Compound & Theory & Valence-band edge of Ba$_{5}$Ta$_{4}$O$_{15}$ above that of TaON [eV] \\
\hline
Ba$_{5}$Ta$_{4}$O$_{15}$(0001)/TaON(100) stack & ML-r2SCAN+rVV10 with HSE06 band edges & 1.0 \\